Machine-learning estimates, not calculations

Zr(0001)–NbC(001) interface | surrogate r2SCAN+rVV10 (remark: this method has passed no lab check, and failed one on pairs that react) | work of separation 3.5 J/m²
TbMg(100)/ZrRu(100) interface | surrogate r2SCAN+rVV10 | work of separation 3.71 J/m²
Co2FeAl(100)/ScPO4(110) interface | surrogate r2SCAN+rVV10 (remark: this method failed a lab check: work of separation) | work of separation 1.12 J/m²
ErMg(100)/Ba3V2O8(01-12) interface | surrogate r2SCAN+rVV10 (remark: this method failed a lab check: work of separation) | work of separation 1.33 J/m²
SnF3(110)/AgGaTe2(110) interface | surrogate r2SCAN+rVV10 | work of separation 0.36 J/m²
Na2S5(011)/cubic ZnS(110) interface | surrogate r2SCAN+rVV10 | work of separation 0.23 J/m²
YPt2(110)/Cu3Au(100) interface | surrogate r2SCAN+rVV10 | work of separation 3.19 J/m²
PtGe2(010)/V3Si(100) interface | surrogate r2SCAN+rVV10 | work of separation 3.34 J/m²